{"compound": "Ti₃Ru₂Sb(PS₄)₆", "space_group": "#146", "method": "ML-HSE06", "predicted minimum vertical gap between the valence and conduction bands [eV]": 1.34}
{"compound": "CdInGaTeSe₃", "space_group": "#1", "method": "ML-r2SCAN+rVV10", "mean atomic volume [Å³ per atom]": 28.8}